ML-r2SCAN+rVV10 with HSE06 band edges gives the Cu (111)/Li3PO4 (110) interface an electron barrier of 4.8 eV.

ML-r2SCAN+rVV10 with HSE06 band edges gives the CuAu (101)/baddeleyite-structured ZrO2 (111) interface an electron barrier of 1.6 eV.

ML-r2SCAN+rVV10 with HSE06 band edges predicts that the Ta (110)/GaN (11−20) interface has an electron barrier of 0.9 eV.

ML-r2SCAN+rVV10 with HSE06 band edges gives CuAu(101) on NaTaO3(010) (orthorhombic perovskite structure) an electron barrier of 0.9 eV.

ML-r2SCAN+rVV10 with HSE06 band edges gives Fe(110) on SrO(110) (rock salt structure) an electron barrier of 1.2 eV.

ML-r2SCAN+rVV10 with HSE06 band edges gives the Zr (0001)/CaF2 (111) interface an electron barrier of 2.5 eV.

ML-r2SCAN+rVV10 with HSE06 band edges predicts that Tl(0001) on Hf-ended SrHfO3(101) (orthorhombic perovskite structure) has an electron barrier of 2.4 eV.

ML-r2SCAN+rVV10 with HSE06 band edges predicts that the Nb (110)/MgO (001) interface has an electron barrier of 2.6 eV.